Estimates from a network trained on simulations for possibly hypothetical materials.

We ran ML-r²SCAN on Y₂LaMg₃Al₄ (P-4m2) and found that its rigidity modulus is 35 GPa.
When the (01-1) facet of ordered As₁.₂₅P₀.₇₅Ir (P-1) (from the bulk band edges) is calculated with ML-HSE06, the ionization potential is 5.4 eV.
We ran ML-HSE06 with spin-orbit coupling where it matters, averaged at 300 K, over all directions on iron indium selenide (FeIn₂Se₄) (I-42m) and found that its average hole effective mass (HSE06) is 4 m0.
When the interface of In₀.₁₂₅Al₀.₆₈₇₅Ga₀.₁₈₇₅P with AlAs₀.₅₆₂₅P₀.₄₃₇₅ grown on GaAs₀.₄₃₇₅P₀.₅₆₂₅(001) is calculated with ML-HSE06 + SOC (remark: this method failed a lab check), the Ev(In₀.₁₂₅Al₀.₆₈₇₅Ga₀.₁₈₇₅P) - Ev(AlAs₀.₅₆₂₅P₀.₄₃₇₅) is -0.2 eV.
When the a-SiO₂/a-HfO₂ heterostructure with a ternary oxide interlayer of 50 cation% Ag and 50 cation% Y is calculated with ML-r²SCAN (remark: a learned potential made the glass; this method failed a lab check; the HfO2 is largely crystalline), the threshold voltage shift is -0.86 V.
When NbN(100)/monolayer MoSe₂ is calculated with ML-r2SCAN+rVV10 with HSE06 band edges (remark: this method failed a lab check), the n-type barrier height is 0.3 eV.
We ran ML-r²SCAN on HfNbAg (P4/nmm) and found that its plasma frequency is 4.7 eV.
We ran ML-RPBE on the (011) facet of YPtSn (Pnma) and found that its ΔE_ads(CO) at the RPBE level is -1.0 eV.
When the (01-11) facet of LaTiVO₆ (P3) is calculated with ML-r²SCAN, the ionization potential is 7.1 eV.
When Sr₃Ni₂Al₄ (P-6m2) is calculated with ML-r²SCAN, the ΔEf is -0.2 eV/atom.
We ran ML-r²SCAN on the (1-10) facet of Ba₇Mg₂TiS₁₄O₄ (P1) (from the bulk band edges) and found that its ionization potential is 4.3 eV.
We ran ML-r2SCAN, quasi-harmonic to first order on Ta2Ni3Ga (P63/mmc) and found that its mean linear thermal expansion coefficient at room temperature from r2SCAN is 9 ppm/°C.
When LaSnBi2O3 (C2/m) is calculated with ML-r²SCAN (remark: without LO-TO splitting), the highest-frequency Γ mode without LO–TO splitting is 500 1/cm.
When CaMg₅Sb₄ (P-3m1) is calculated with ML-r²SCAN, the total (electronic + ionic) dielectric constant is 21.
We ran ML-r²SCAN on the (130) facet of CaBiO₂I (Cmcm) and found that its ionization potential is 5.5 eV.
We ran ML-r2SCAN+rVV10 on AlAs(110) [F-43m] on a Nb₆C₅(11-1) [C2/m] substrate (remark: this method failed a lab check) and found that its work of separation W_sep is 1.8 J/m^2.
When the interface of InAs with GaAs₀.₄₃₇₅Sb₀.₅₆₂₅ grown on In₀.₉₃₇₅Al₀.₀₆₂₅As(001) is calculated with ML-HSE06 + SOC (remark: this method failed a lab check), the Ev(InAs) - Ev(GaAs₀.₄₃₇₅Sb₀.₅₆₂₅) is -0.4 eV.
We ran ML-r²SCAN on CsTlSi₂Ag₂F₁₂ (Pbcm) and found that its total (electronic + ionic) dielectric constant is 9.
We ran ML-r²SCAN on the (110) surface of CuPSe3 (P42/mnm) and found that its ionization potential is 5.3 eV.
When amorphous Zr₀.₇₃Si₀.₁₈Sr₀.₀₉O₁.₉₁ is calculated with ML-r2SCAN+rVV10 (remark: a learned potential made the glass), the mass density (ρ) is 4.8 g cm⁻³.
We ran ML-r2SCAN+rVV10 on C₁₄H₁₄PuN₃O₃S (P-1) and found that its hole eff. mass is 22 m0.
When amorphous Ti₀.₈₁Ta₀.₁₄Pb₀.₀₅O₂.₀₂ is calculated with ML-r2SCAN+rVV10 (remark: a learned potential made the glass), the energy of formation is -3.2 eV/atom.
We ran ML-r²SCAN on NiSc on top of amorphous Al₂O₃, interfacial oxygen 2 nm⁻² (remark: a learned potential made the glass; this method failed a lab check) and found that its effective workfunction Φ_eff is 3.5 eV.
We ran ML-r²SCAN on Ti₄InC₃ (P6₃/mmc) and found that its plasma frequency is 2.9 eV.
We ran an ML model of a dielectric-dependent hybrid + SOC on the interface of β-Al₀.₂₅Ga₁.₇₅O₃ with β-Al₁.₂₅In₀.₂₅Ga₀.₅O₃ grown on β-Al₁.₂₅In₀.₂₅Ga₀.₅O₃(001) (remark: this method failed a lab check) and found that its Ec(β-Al₁.₂₅In₀.₂₅Ga₀.₅O₃) - Ec(β-Al₀.₂₅Ga₁.₇₅O₃) is 0.5 eV.
We ran ML-r2SCAN+rVV10 on Co(0001) bonded to TiSi(210) (remark: this method failed a lab check) and found that its work of separation W_sep is 3.7 J/m^2.
When amorphous Pt50Ge39Ti11 oxide is calculated with an ML model of a learned potential, the mass density (ρ) is 4.3 g cm⁻³.
We ran ML-r2SCAN+rVV10 on the (10-14) surface of AlIn3GaSb5 (R3m) and found that its surface energy γ is 0.6 J/m^2.
When a stack of two V₂Te₅ monolayers is calculated with ML-r2SCAN+rVV10 (remark: this method failed a lab check), the ideal work of separation is 0.35 J/m^2.
When Ag2As (Pnma) is calculated with ML-r²SCAN, the ΔEf is 0.1 eV/atom.
We ran ML-r2SCAN+rVV10 with HSE06 band edges on Pt₃Sn(111) bonded to La₂SiO₅(−101) and found that its n-type barrier height is 3.5 eV.
When Ag3AsO4 (C2/c) is calculated with ML-r²SCAN, the total (electronic + ionic) dielectric constant is 10.